MnIn₂Sn₂SeS₁₅ (#31), sulfur vacancy, under the most favorable growth conditions for the defect by ML-r2SCAN with HSE06 band edges (remark: further charges may be stable) → formation energy with Fermi level in mid gap 0.64 eV
Ag₂Ga₂TeS₃ (#53), neutral sulfur vacancy, S-rich by ML-DFT-HSE06 → formation energy 2.19 eV
Ca₂Cu₄ZnSb₃ (#115) by ML-DFT-r2SCAN → plasma frequency 3.82 eV
Ca₆Zn₂Mg (#147) by ML-optB86b-vdW → formation energy -0.11 eV per atom
elemental tantalum (#229), dilute Ge impurity by ML-DFT-r2SCAN → heat of solution from its element -0.56 eV
GaN (P42/mnm), N vacancy by ML-r2SCAN with HSE06 band edges (remark: further charges may be stable) → transition level above valence band (+1/0) 2.93 eV
amorphous Zn78In11Hf8Sn3 oxide by ML-r2SCAN+rVV10 (remark: a learned potential made the glass) → Young's modulus 100 GPa
Cu₃Au(111) on Mo₂C(111) by ML-r2SCAN+rVV10 (remark: this method failed a lab check) → work of separation 2.99 J/m²
FeGe on c-BN(001) by ML-DFT-r2SCAN → interface energy 4.43 J/m²
SrCaZrTiO₆ (#216) by ML-DFT-HSE06 → predicted band gap 4.01 eV
RuGa/ZnS(001) stack by ML-DFT-r2SCAN → interface energy 0.93 J/m²
Sr₂BeBi₂ (#62), (011)-oriented surface by ML-r2SCAN+rVV10 → ionization potential 3.23 eV
ScHf₇Os₈ (#139) by ML-DFT-r2SCAN → shear modulus 128 GPa
CsLi₂SbCl₆ (#146) by ML-DFT-HSE06 → predicted band gap 4.49 eV
F in Ni at 500 K by ML-DFT-r2SCAN → free energy of segregation to grain boundaries -1.47 eV
CdNiF₄ (#15) by ML-r2SCAN+U and HSE06 → static dielectric constant 7.2